ML-r2SCAN+rVV10 with HSE06 band edges gives Cu3Au(111) on ZrO2-ended BaZrO3(001) (cubic perovskite structure) an n-SBH of 1.9 eV. ML-r2SCAN+rVV10 with HSE06 band edges gives a Sb(0001) coating on rock salt-type KCl(001) an n-SBH of 3.6 eV. ML-r2SCAN+rVV10 with HSE06 band edges gives Mo(110) on In2O3(11−20) (corundum structure) an n-SBH of -0.7 eV. ML-r2SCAN+rVV10 with HSE06 band edges gives Pd(001) on SiC(110) (zinc blende structure) an n-SBH of 0.9 eV. ML-r2SCAN+rVV10 with HSE06 band edges gives a Cr(110) coating on wurtzite-type BeO(11−20) an n-SBH of 4.8 eV. ML-r2SCAN+rVV10 with HSE06 band edges gives a Zr(0001) coating on Al2O3(100) (β-gallia type) an n-SBH of 1.8 eV. ML-r2SCAN+rVV10 with HSE06 band edges predicts that CuAu(101) on Zr-ended SrZrO3(101) (orthorhombic perovskite structure) has an n-SBH of 2.3 eV. ML-r2SCAN+rVV10 with HSE06 band edges predicts that a Mg(0001) coating on fluorite-type BaF2(110) has an n-SBH of 2.3 eV. ML-r2SCAN+rVV10 with HSE06 band edges gives a Hf(0001) coating on SnO2-terminated cubic perovskite-type BaSnO3(001) an n-SBH of -0.7 eV. ML-r2SCAN+rVV10 with HSE06 band edges predicts that a CuPd(110) coating on Zr-terminated orthorhombic perovskite-type CaZrO3(010) has an n-SBH of 2.7 eV. ML-r2SCAN+rVV10 with HSE06 band edges predicts that a Ga(010) coating on C(111) (diamond type) has an n-SBH of 3.9 eV. ML-r2SCAN+rVV10 with HSE06 band edges predicts that a Cu(001) coating on cubic perovskite-type KTaO3(110) has an n-SBH of -0.4 eV. ML-r2SCAN+rVV10 with HSE06 band edges predicts that a Bi(0001) coating on rhombohedral perovskite-type LaAlO3(10−10) has an n-SBH of 2.0 eV. ML-r2SCAN+rVV10 with HSE06 band edges gives a Sn(100) coating on ZrO2(001) (tetragonal zirconia type) an n-SBH of 1.1 eV. ML-r2SCAN+rVV10 with HSE06 band edges predicts that an In(101) coating on lithium metasilicate-type Li2SiO3(100) has an n-SBH of 3.1 eV. ML-r2SCAN+rVV10 with HSE06 band edges predicts that Pd(111) on Ta2O5(111) (B-type pentoxide structure) has an n-SBH of 1.7 eV.